ML-r²SCAN gives GaNb₆Ti (space group Amm2) a formation enthalpy of -0.10 eV per atom.
ML-r2SCAN+rVV10 predicts that amorphous Al₀.₄₂Si₀.₄₂Y₀.₁₆O₀.₈₄N₀.₅₈ (remark: a learned potential made the glass) has a density of 3.40 g/cc.